Predictions of a model fitted to DFT for real and hypothetical materials

Ba3Ca9Mg2Bi6Pt5 (Immm) | ML-r2SCAN+rVV10 | states at Fermi level 0.222 per eV per atom
Cu4Ti2Ta2Ca3 (C2/m) | ML-r²SCAN | states at Fermi level 0.71 per eV per atom
Sr7VSi7Au33 (P6322) | ML-r²SCAN | states at Fermi level 0.322 per eV per atom
BaMgSi2 (Pnma) | ML-r²SCAN | states at Fermi level 0.189 per eV per atom
Ba9TiAg4Pd6 (R3m) | ML-r2SCAN+rVV10 | states at Fermi level 0.508 per eV per atom
NiCaN2 (C2/m) | ML-r²SCAN | states at Fermi level 0.184 per eV per atom
Bi3AuBa (Pmn21) | ML-r2SCAN+rVV10 | states at Fermi level 0.423 per eV per atom
PdCoMn2 (P4mm) | ML-r²SCAN | states at Fermi level 0.424 per eV per atom